Crystal	Symmetry	Case	Method	Lattice thermal conductivity without isotope scattering [W m⁻¹ K⁻¹]
CsAlV2O7	P2/c, monoclinic	calculated at 300 K	ML-r²SCAN+U	1.67
AcSbS3	P2_1/m, monoclinic	calculated at 300 K	ML-r²SCAN+rVV10	1.66